Estimated by a model fitted to DFT

When WC-type zirconium monotelluride (11-20)/monoclinic Gd3BiO3(001) is calculated with estimated r2SCAN+rVV10 (remark: this method failed a lab check: work of separation), the separation work is 1.49 J m-2. When cubic lanthanum tristannide (111)/body-centered tetragonal indium(001) is calculated with estimated r2SCAN+rVV10, the separation work is 1.09 J m-2. We ran estimated r2SCAN+rVV10 on I4/mmm Rb2CaH4(001) on Fm-3m PbTe(110) and found that its separation work is 0.28 J m-2. We ran estimated r2SCAN+rVV10 on tetragonal zirconium dihydride (101)/cubic magnesium sulfide (100) (remark: this method failed a lab check: work of separation) and found that its separation work is 0.67 J m-2. When cubic indium antimonide (100)/cubic ruthenium monosilicide (100) is calculated with estimated r2SCAN+rVV10, the separation work is 1.89 J m-2. When hexagonal AuSn(10-11)/tetragonal Ba2ZrO4(001) is calculated with estimated r2SCAN+rVV10 (remark: this method failed a lab check: work of separation), the separation work is 0.93 J m-2. We ran estimated r2SCAN+rVV10 on Im-3m Li(110) on P63/mmc SrCuAs(10-10) (remark: this method failed a lab check: work of separation) and found that its separation work is 1.09 J m-2. When P63/mmc Ru(0001) on Fm-3m HoTe(100) is calculated with estimated r2SCAN+rVV10, the separation work is 2.47 J m-2. When P-3m1 Ti2O(01-11) on Fm-3m Rh2P(100) is calculated with estimated r2SCAN+rVV10, the separation work is 4.64 J m-2. When tetragonal scandium vanadate (101)/tetragonal barium titanate (110) is calculated with estimated r2SCAN+rVV10, the separation work is 1.37 J m-2. We ran estimated r2SCAN+rVV10 on Pn-3m SiC2N4(110) on Imma Ca3GeO(121) and found that its separation work is 1.31 J m-2. When CuAu(101)/platinum silicide (011) is calculated with estimated r2SCAN+rVV10 (remark: this method has passed no lab check, and failed one on pairs that react), the ideal work of separation (W_sep) is 2.35 J m-2.